Approximate values from a learned model for known or invented materials (not first-principles results)

With an ML model of the study of a defect (r2SCAN+rVV10, against HSE06's band edges), we obtain for Li at the Mg position (LiMg) in Mg₂GeSiAs₄ (space group I4̄, no. 82) (remark: further charges may be stable) a defect formation energy E_f (EF at midgap, most favorable chemical potentials) of 0.4 eV.
Calculations on Nb at the Mo position (NbMo) in molybdenum diselenide (space group P6₃/mmc, no. 194) (in the growth that favours it most) with ML-r2SCAN+rVV10 with HSE06 band edges (remark: further charges may be stable) yield a defect formation energy E^f for a mid-gap Fermi level of -0.3 eV.
With ML-r2SCAN with HSE06 band edges, we obtain for Co at the O position (CoO) in ZnInAlO₄ (space group Cmcm, no. 63) (in the growth that favours it most) (remark: further charges may be stable) a defect formation energy E^f for a mid-gap Fermi level of 2.6 eV.
Calculations on a Ge-site vacancy (VGe) in GePb₆O₈ (space group P1̄, no. 2) with an ML model of the study of a defect (r2SCAN+rVV10, against HSE06's band edges, with one trapped carrier's self-interaction removed) (remark: further charges may be stable) yield a defect formation energy E_f (EF at midgap, most favorable chemical potentials) of 2.9 eV.
Calculations on a H interstitial (Hᵢ) in Ag₂Zn₃SiAs₄ (space group I4₁/a, no. 88) with an ML model of the study of a defect (r2SCAN, against HSE06's band edges) (remark: further charges may be stable) yield a defect formation energy E_f (EF at midgap, most favorable chemical potentials) of 1.4 eV.
Calculations on N at the O position (NO) in In₂O(PO₄) (space group P1̄, no. 2) (in the growth that favours it most) with ML-r2SCAN with HSE06 band edges (remark: further charges may be stable) yield a defect formation energy E^f for a mid-gap Fermi level of 1.8 eV.
Calculations on Sr at the Ag position (SrAg) in Ag₂CaGeS₄ (space group Pmn2₁, no. 31) with an ML model of the study of a defect (r2SCAN, against HSE06's band edges) (remark: further charges may be stable) yield a defect formation energy E_f (EF at midgap, most favorable chemical potentials) of 1.3 eV.
Calculations on Pb on Bi's site in CuBi2Sb2O9 (space group Cmc21) with an ML model of the study of a defect (r2SCAN, against HSE06's band edges) (remark: further charges may be stable) yield a defect formation energy E_f (EF at midgap, most favorable chemical potentials) of 0.6 eV.
With an ML model of the study of a defect (r2SCAN+rVV10, against HSE06's band edges), we obtain for a Cr interstitial (Crᵢ) in Cd₃ZnTe₄ (space group Pmn2₁, no. 31) (remark: further charges may be stable) a defect formation energy E_f (EF at midgap, most favorable chemical potentials) of 1.6 eV.
With ML-r2SCAN with HSE06 band edges, we obtain for Zr at the Mg position (ZrMg) in magnesium carbonate (space group R3̄c, no. 167) (in the growth that favours it most) (remark: further charges may be stable) a defect formation energy E^f for a mid-gap Fermi level of 1.7 eV.
With ML-r2SCAN with HSE06 band edges, we obtain for Hf at the Ta position (HfTa) in M-LiTa₃O₈ (in the growth that favours it most) (remark: further charges may be stable) a defect formation energy E^f for a mid-gap Fermi level of 0.3 eV.
Calculations on Gd at the Ca position (GdCa) in CaMg₂Bi₂ (space group P3̄m1, no. 164) (in the growth that favours it most) with ML-r2SCAN+rVV10 with HSE06 band edges (remark: further charges may be stable) yield a defect formation energy E^f for a mid-gap Fermi level of 0.0 eV.
With an ML model of the study of a defect (r2SCAN+rVV10, against HSE06's band edges), we obtain for F at the S position (FS) in MgGa₄As₂S₄ (space group I4̄2d, no. 122) (remark: further charges may be stable) a defect formation energy E_f (EF at midgap, most favorable chemical potentials) of 1.5 eV.
Calculations on Ba on K's site in K5LiHf2PdS7 (space group P21) (in the growth that favours it most) with ML-r2SCAN with HSE06 band edges (remark: further charges may be stable) yield a defect formation energy E^f for a mid-gap Fermi level of 0.6 eV.
Calculations on a Cu interstitial (Cuᵢ) in lutetium tantalate (space group P2/c, no. 13) with an ML model of the study of a defect (r2SCAN, against HSE06's band edges, with one trapped carrier's self-interaction removed) (remark: further charges may be stable) yield a defect formation energy E_f (EF at midgap, most favorable chemical potentials) of 2.5 eV.
With ML-r2SCAN with HSE06 band edges, we obtain for Al on the Ga site (AlGa) in Ga₃AlO₆ (space group P2₁/c, no. 14) (in the growth that favours it most) (remark: further charges may be stable) a defect formation energy E^f for a mid-gap Fermi level of 0.0 eV.
Calculations on a Nb-site vacancy (VNb) in Nb₃SCl₇ (space group P3m1, no. 156) (in the growth that favours it most) with ML-r2SCAN+rVV10 with HSE06 band edges (remark: further charges may be stable) yield a defect formation energy E^f for a mid-gap Fermi level of 2.1 eV.
With ML-r2SCAN with HSE06 band edges, we obtain for a H interstitial (Hᵢ) in YAgMgCl₆ (space group P4₂nm, no. 102) (in the growth that favours it most) (remark: further charges may be stable) a defect formation energy E^f for a mid-gap Fermi level of 2.2 eV.
With an ML model of the study of a defect (r2SCAN, against HSE06's band edges, with one trapped carrier's self-interaction removed), we obtain for Sb at the Si position (SbSi) in AgFeSi₂O₆ (space group C2/c, no. 15) (remark: further charges may be stable) a defect formation energy E_f (EF at midgap, most favorable chemical potentials) of 1.9 eV.
Calculations on N at the O position (NO) in BaAgP₃O₉ (space group P2₁2₁2₁, no. 19) (in the growth that favours it most) with ML-r2SCAN with HSE06 band edges (remark: further charges may be stable) yield a defect formation energy E^f for a mid-gap Fermi level of 1.6 eV.
With an ML model of the study of a defect (r2SCAN, against HSE06's band edges), we obtain for Pb at the Te position (PbTe) in zincblende beryllium telluride (remark: further charges may be stable) a defect formation energy E_f (EF at midgap, most favorable chemical potentials) of 3.1 eV.
With ML-r2SCAN with HSE06 band edges, we obtain for Mg at the Ta position (MgTa) in Li₈Ta₂O₉ (space group P1̄, no. 2) (in the growth that favours it most) (remark: further charges may be stable) a defect formation energy E^f for a mid-gap Fermi level of 0.7 eV.
Calculations on F at the S position (FS) in Cd₃TeS₂ (space group Cc, no. 9) (in the growth that favours it most) with ML-r2SCAN with HSE06 band edges (remark: further charges may be stable) yield a defect formation energy E^f for a mid-gap Fermi level of 0.6 eV.
Calculations on interstitial O in Bi3IrO6 (space group R-3) with an ML model of the study of a defect (r2SCAN, against HSE06's band edges) (remark: further charges may be stable) yield a defect formation energy E_f (EF at midgap, most favorable chemical potentials) of -0.2 eV.